compound & symmetry & theory & Drude plasma frequency [eV] \\
\hline
CaIrAl6 & P4/mmm & ML-r2SCAN & 5.21 \\
orthorhombic LaRhSn$_3$ & Pmn2$_1$ & ML-r2SCAN & 3.17 \\